Surrogate-model predictions

formula  theory  remark  W_sep [J/m^2]
Pm-3m LuPd(100) on I-42m Ag2BaGeS4(001)  ML-estimated r2SCAN+rVV10  this method failed a lab check: work of separation  2.8